Surrogate-model predictions

compound; system; functional; remark; transition level above valence band (+3/+2) [eV]
alpha-quartz silica; nitrogen at an interstitial site next to substitutional arsenic on the oxygen site; estimated HSE06 hybrid DFT; shallow levels aren't counted; 0.31